All values below are estimates from a machine-learned model of what the named method would give, not calculations or measurements. Some random noise has been added.

For the dopant segregation energy for an extra Hf atom between lattice sites at the buried interface of a-Y₀.₈Al₀.₂O₁.₅-covered Si (100) (remark: an idealized interface; a learned potential made the glass), the ML-estimated r²SCAN value is -2.8 eV.
The predicted segregation energy per atom (most stable interface position minus a position inside the semiconductor) for an extra Li atom between lattice sites at the buried interface of Y₅Ge₃-covered Si (100) (remark: an idealized interface), using ML-estimated r²SCAN, is 0.0 eV.
The best-site segregation energy (interface minus semiconductor interior) for substitutional Sb at the buried interface of Pt₂Si (ThH2 type)-covered Si (110) (remark: an idealized interface), according to ML-estimated r²SCAN, is -1.3 eV.
According to ML-estimated r²SCAN, the segregation energy per atom (most stable interface position minus a position inside the semiconductor) for an interstitial Mo atom at the Hf₅Si₃/Si (111) interface (remark: an idealized interface) equals -3.1 eV.
With exchange and correlation described by ML-estimated r²SCAN, the interfacial segregation energy (energy at the preferred interface site, taking the semiconductor interior as zero) for the ZrGe (FeB type)/Ge (111) heterointerface hosting the Mo_i defect (remark: an idealized interface) is about -1.9 eV.
Based on ML-estimated r²SCAN, the segregation energy for interstitial O at the buried interface of a-HfSiO₄-covered Si (100) (remark: an idealized interface; a learned potential made the glass) is estimated at -1.1 eV.
Next is the Sn_Si substitutional defect placed at the LaZn₄-on-Si (100) interface (remark: an idealized interface), where ML-estimated r²SCAN puts the interfacial dopant segregation energy at -0.69 eV.
